Ta2SbAsO6 [R3m], (11-20) surface | ML-r2SCAN+rVV10 | surface energy per unit area 0.8 J m-2
Zr3Ti2Te3(331) surface [C2/c] | ML-r2SCAN+rVV10 | surface energy per unit area 1.0 J m-2
Ba3B2S6(0001) surface [R-3c] | ML-r2SCAN meta-GGA | surface energy per unit area 0.3 J m-2
Rb16Hg7NiF32(101) surface [P4/mmm] | ML-r2SCAN meta-GGA | surface energy per unit area 0.3 J m-2
CaMg2 [R-3m], (10-11) surface | ML-r2SCAN+rVV10 | surface energy per unit area 0.8 J m-2
Sr2CuP2 [C2/m], (001) surface | ML-r2SCAN+rVV10 | surface energy per unit area 0.8 J m-2
Ru8Si(001) surface [C2/m] | ML-r2SCAN meta-GGA | surface energy per unit area 2.4 J m-2
Co2Rh [Cmc21], (021) surface | ML-r2SCAN+rVV10 | surface energy per unit area 2.7 J m-2